Calculated results with some random noise added

monoclinic HfO2 (P21/c), nearest-neighbour pair of Sr on the Hf sublattice and the La_Hf substitutional defect / approximate HSE06 (remark: the host may rearrange around La_Hf–Sr_Hf(0); the host may rearrange around Sr_Hf(0)) / binding energy for La_Hf(0) + Sr_Hf(0) → La_Hf–Sr_Hf(0): 0.69 eV